Estimates for ideal, clean interfaces

Q: What does estimated r2SCAN+rVV10 give for I4/mmm Mn$_2$Au(001) grown on I4/mcm Hf$_2$Si(101)?
A: The work of separation is 3.43 J/m².

Task: estimate the estimated r2SCAN+rVV10 result for R$\bar{3}$m KNdS$_2$(0001) grown on P$\bar{3}$m1 MgO$_2$H$_2$(0001).
Answer: work of separation 0.26 J/m²

Q: What does estimated r2SCAN+rVV10 give for Pm$\bar{3}$n Nb$_3$Au(100) grown on Fm$\bar{3}$m Co$_2$MnSn(100)?
A: The work of separation is 4.46 J/m².

Task: estimate the estimated r2SCAN+rVV10 result for I4/m Hf$_5$Te$_4$(110) grown on P4/mmm FePt(101).
Answer: work of separation 2.04 J/m²

Q: What does estimated r2SCAN+rVV10 give for Fm$\bar{3}$m Pd(110) grown on Pnma LaYO$_3$(110) (remark: this method failed a lab check: work of separation)?
A: The work of separation is 1.55 J/m².

Task: estimate the estimated r2SCAN+rVV10 result for P6/mmm YbSi$_2$(11$\bar{2}$0) grown on Pm$\bar{3}$m HoRh(111).
Answer: work of separation 3.2 J/m²

Q: What does estimated r2SCAN+rVV10 give for P6$_3$/mmc Cd(0001) grown on P4$_2$/mnm IrO$_2$(100)?
A: The work of separation is 1.66 J/m².

Task: estimate the estimated r2SCAN+rVV10 result for F$\bar{4}$3m ZnTe(100) grown on Fm$\bar{3}$m CaSe(100).
Answer: work of separation 0.67 J/m²

Q: What does estimated r2SCAN+rVV10 give for I4/mcm AgAuF$_4$(110) grown on I$\bar{4}$2d CuAlSe$_2$(110)?
A: The work of separation is 1.32 J/m².

Task: estimate the estimated r2SCAN+rVV10 result for Fm$\bar{3}$m PaN(111) grown on P6/mmm SrPd$_5$(0001).
Answer: work of separation 4.96 J/m²

Q: What does estimated r2SCAN+rVV10 give for Fdd2 Ag$_2$O$_3$(010) grown on P6$_3$/mmc InSe(0001)?
A: The work of separation is 0.62 J/m².

Q: What does estimated r2SCAN+rVV10 give for Fm-3m Pb(111) on Pnnm FeP2(010) (remark: this method failed a lab check: work of separation)?
A: The work of separation is 1.23 J/m².

Task: estimate the estimated r2SCAN+rVV10 result for Pbam Bi$_2$Al$_4$O$_9$(010) grown on Pbcn CaNb$_2$O$_6$(100).
Answer: work of separation 0.83 J/m²

Task: estimate the estimated r2SCAN+rVV10 result for I4/mcm Hf$_2$Ge(211) grown on P6$_3$/mmc Lu(10$\bar{1}$1).
Answer: work of separation 3.04 J/m²

Q: What does estimated r2SCAN+rVV10 give for P-3m1 PtSe2(0001) on P21/m Ir4Si5(100)?
A: The work of separation is 1.08 J/m².

Task: estimate the estimated r2SCAN+rVV10 result for the TiAl(101)/MoN(10$\bar{1}$0) interface (remark: this method has passed no lab check, and failed one on pairs that react).
Answer: work of separation 3.42 J/m²

Q: What does estimated r2SCAN+rVV10 give for Pnma SrHfO$_3$(101) grown on F$\bar{4}$3m CdS(100)?
A: The work of separation is 1.13 J/m².

Task: estimate the estimated r2SCAN+rVV10 result for P$\bar{6}$m2 WN(10$\bar{1}$0) grown on P$\bar{3}$m1 Pr$_2$O$_2$Se(01$\bar{1}$1) (remark: this method failed a lab check: work of separation).
Answer: work of separation 0.91 J/m²

Task: estimate the estimated r2SCAN+rVV10 result for P-31c Ti3O(10-10) on Pm-3m ScPt(110).
Answer: work of separation 2.89 J/m²

Q: What does estimated r2SCAN+rVV10 give for P-6m2 GaSe(0001) on P-3m1 MgCl2(0001)?
A: The work of separation is 0.23 J/m².

Q: What does estimated r2SCAN+rVV10 give for P6/mmm FeSn(10$\bar{1}$0) grown on F$\bar{4}$3m BeTe(110) (remark: this method failed a lab check: work of separation)?
A: The work of separation is 0.69 J/m².

Q: What does estimated r2SCAN+rVV10 give for Fm-3m CsF(100) on P-3m1 La2O2S(0001)?
A: The work of separation is 0.37 J/m².

Q: What does estimated r2SCAN+rVV10 give for P6$_3$/mmc CuScO$_2$(11$\bar{2}$0) grown on P4/nmm PrOBr(001)?
A: The work of separation is 0.39 J/m².

Q: What does estimated r2SCAN+rVV10 give for R$\bar{3}$m Pt$_3$Te$_4$(0001) grown on R$\bar{3}$m KNdTe$_2$(10$\bar{1}$4) (remark: this method failed a lab check: work of separation)?
A: The work of separation is 0.43 J/m².

Q: What does estimated r2SCAN+rVV10 give for P6$_3$/mmc Er(10$\bar{1}$0) grown on I4/mmm ZrH$_2$(112)?
A: The work of separation is 2.33 J/m².

Q: What does estimated r2SCAN+rVV10 give for Pnma Ni2Ge(001) on R-3m Sb2Te2Se(0001) (remark: this method failed a lab check: work of separation)?
A: The work of separation is 1.33 J/m².

Q: What does estimated r2SCAN+rVV10 give for Pbam Ru$_5$Si$_3$(100) grown on P6$_3$mc CdS(10$\bar{1}$0) (remark: this method failed a lab check: work of separation)?
A: The work of separation is 1.7 J/m².

Q: What does estimated r2SCAN+rVV10 give for CuAu(101) on Si-ended Mo3Si(110) (A15 structure) (remark: this method has passed no lab check, and failed one on pairs that react)?
A: The work of separation is 2.88 J/m².

Task: estimate the estimated r2SCAN+rVV10 result for P$\bar{3}$1m Ta$_2$N(10$\bar{1}$0) grown on Fm$\bar{3}$m CoSi$_2$(110).
Answer: work of separation 3.58 J/m²

Q: What does estimated r2SCAN+rVV10 give for I-4 Ni3P(100) on Pm-3m SrTl(100)?
A: The work of separation is 2.28 J/m².

Task: estimate the estimated r2SCAN+rVV10 result for P6$_3$/mmc Tl(10$\bar{1}$1) grown on Fm$\bar{3}$m HfO$_2$(111) (remark: this method failed a lab check: work of separation).
Answer: work of separation 0.52 J/m²

Task: estimate the estimated r2SCAN+rVV10 result for I4$_1$/amd Sn(100) grown on C2/m As$_2$Te$_3$(201) (remark: this method failed a lab check: work of separation).
Answer: work of separation 0.4 J/m²